Learned estimates of DFT results for real and hypothetical materials

## Sr2Mn3NiI2O14 in P2/m
ML-HSE results
predicted electronic band gap: 2.39 eV

## FrNaF2 in P4/nmm
ML-HSE results
predicted electronic band gap: 6.94 eV